Values estimated by a neural network for possibly hypothetical materials.

[ML-r2SCAN] ScB12 on ZnSe(001): γ_int = 1.48 J/m²
[ML-r2SCAN] HfSi2/GaN(000-1) interface: γ_int = 0.18 J/m²
[ML-r2SCAN] NbSn2 on InGaP2(001): γ_int = 0.72 J/m²
[ML-r2SCAN] ScSi/ZnO(10-10) interface: γ_int = -3.08 J/m²
[ML-r2SCAN] ScCu/BP(110) interface: γ_int = -0.32 J/m²
[ML-r2SCAN] Ti3Ga on SiGe(001): γ_int = 0.13 J/m²
[ML-r2SCAN] CaSi/BeTe(001) interface: γ_int = -0.73 J/m²
[ML-r2SCAN] Pd5B2/Ge(110) interface: γ_int = 0.21 J/m²
[ML-r2SCAN] Zr2Si/4H-SiC(000-1) interface: γ_int = 1.61 J/m²
[ML-r2SCAN] BeCu/AlP(001) interface: γ_int = 1.32 J/m²
[ML-r2SCAN] YZn12/AlGaN2(0001) interface: γ_int = 1.24 J/m²
[ML-r2SCAN] Fe3Si/Ge(111) interface: γ_int = 1.91 J/m²
[ML-r2SCAN] Rh3Se8/Si(111) interface, with segregated Ba: γ_int = -0.01 J/m²
[ML-r2SCAN] YCu5/AlP(001) interface: γ_int = 0.34 J/m²
[ML-r2SCAN] ScB2/4H-SiC(0001) interface: γ_int = 0.75 J/m²
[ML-r2SCAN] Pd5B2/α-Ga2O3(0001) interface: γ_int = 1.25 J/m²
[ML-r2SCAN] MoRh3/3C-SiC(110) interface: γ_int = 1.67 J/m²
[ML-r2SCAN] FeCo2Si on AlAs(110): γ_int = 2.33 J/m²
[ML-r2SCAN] Pd3B/Ge(100) interface: γ_int = 0.11 J/m²
[ML-r2SCAN] Ta2Co/AlGaN2(0001) interface: γ_int = 1.03 J/m²
[ML-r2SCAN] Y2Au/CdZnTe2(001) interface: γ_int = -0.97 J/m²
[ML-r2SCAN] TiPt3/In2AsP(001) interface: γ_int = 0.76 J/m²
[ML-r2SCAN] ScPt/AlGaN2(0001) interface: γ_int = 0.60 J/m²
[ML-r2SCAN] RhGe/InGaP2(110) interface: γ_int = 0.76 J/m²